Surrogate-model predictions for known or invented materials (not first-principles results)

Cs₂F₁₈Hf₃Rb₄ (Cmmm, No. 65) was studied in ML-HSE, where its optical permittivity ε_opt equals 2.06.
Be₂Te₃Zn (P3₁, No. 144) was studied in ML-HSE, where its estimated Eg equals 2.80 eV.
Within ML-HSE, the point defect S_F in BaF₄Zn (Cmc2₁, No. 36) (remark: further charges may be stable) is found to have a trap level Et − Ev (-1/0) of 2.90 eV.
an In₀.₁₂₅Al₀.₈₇₅As₀.₃₇₅P₀.₆₂₅/GaAlP (Ga content 43.75%) heterostructure on GaAs(001) was studied in ML-HSE06 + spin-orbit coupling (remark: this method failed a lab check), where its CBM of the second layer relative to the first layer equals -0.07 eV.
monolayer InSe supported on CoSi₂(110) was studied in ML-r2SCAN+rVV10, where its unrelaxed work of separation W_sep equals 0.61 J/m2.
Within ML-HSE06 on a learned potential's paths, Sr vacancy (Vac_Sr) diffusion in Br₆OSr₄ (P6₃mc, No. 186) (ion charge: 2, path: the easiest) is found to have an E_mig of 1.10 eV.
amorphous Ge17Se69S14 was studied in ML-r²SCAN (remark: a learned potential made the glass), where its ε(0) equals 7.21.
Within ML-r²SCAN, amorphous SiO2/HfO2 with an oxide layer of N, at 3.6×10¹⁴ cations/cm² (remark: a learned potential made the glass; this method failed a lab check; the HfO2 is largely crystalline) is found to have a gate threshold voltage shift of -0.929 V.